amorphous Al78Y22 oxide; an ML model of a learned potential; specific mass 3.5 g cm⁻³
amorphous Si0.64La0.31Ti0.05Ox; an ML model of a learned potential; specific mass 3.6 g cm⁻³
amorphous Si54La40Sc6 oxynitride with 35% N; an ML model of a learned potential; specific mass 4.5 g cm⁻³
amorphous As–Te–Se (19 at.% As, 66 at.% Te and 15 at.% Se); an ML model of a learned potential; specific mass 5.4 g cm⁻³
amorphous Ge–Si–Te–S (44 at.% Ge, 20 at.% Si, 24 at.% Te and 12 at.% S); an ML model of a learned potential; specific mass 4.3 g cm⁻³
amorphous Si0.57Y0.23Mg0.2Ox; an ML model of a learned potential; specific mass 3.1 g cm⁻³
amorphous Sb56La44 oxide; an ML model of a learned potential; specific mass 5.2 g cm⁻³
amorphous Mg-Al-O-N (cation ratio Mg:Al = 61:39, N/(N+O) = 0.39); an ML model of a learned potential; specific mass 2.9 g cm⁻³